formula & space group & system & method & remark & result \\
\hline
orthorhombic perovskite-structured CaTiO$_3$(001) covered by CuPd(110) & - & - & ML-r2SCAN+rVV10 with HSE06 band edges & - & Φ$_{Bn}$ 0.56 eV \\
In$_{0.5}$Ga$_{0.5}$Sb/CdS$_{0.1875}$Se$_{0.0625}$Te$_{0.75}$ interface, coherently strained to (110)-oriented In$_{0.5}$Ga$_{0.5}$Sb & - & - & ML-HSE06+SOC & this method failed a lab check & conduction band step from In$_{0.5}$Ga$_{0.5}$Sb to CdS$_{0.1875}$Se$_{0.0625}$Te$_{0.75}$ 0.08 eV \\
AcYCl$_3$F$_3$ & P-1, no. 2 & - & ML-r²SCAN & - & electronic dielectric permittivity ε$_{el}$ (r2SCAN meta-GGA) 2.87 \\
BaMnSeS$_4$ & Pnma, no. 62 & - & ML-r2SCAN+rVV10 & - & predicted electronic band gap 0.48 eV \\
Y16Zr15GeO56 & R-3m & neutral O vacancy, O-rich & ML-r²SCAN & - & E$_{form}$ 4.29 eV \\
Sr3Zn7Ga4 & C2/m & Ga and Sr on each other's sites, charge: 0 & ML-r²SCAN & - & energy cost of swapping two nearby atoms 1.95 eV \\
ScRhP3 & Pm-3m & (100) surface & ML-r²SCAN & - & γ$_{surf}$ 0.46 J/m^2 \\
Pm-3m ErMg(100) on I4/mmm Ba2ZnN2(001) & - & - & ML-r2SCAN+rVV10 with HSE06 band edges & this method failed a lab check; 4f levels left out & Φ$_{Bn}$ 0.15 eV \\